Zr(0001) on Ta2O5(111) (B-type pentoxide structure)
functional: ML-r2SCAN+rVV10
interface distance d<sub>int</sub>: 1.06 Å

Rh(111) on Ca-ended CaZrO3(010) (orthorhombic perovskite structure)
functional: ML-r2SCAN+rVV10
interface distance d<sub>int</sub>: 2.29 Å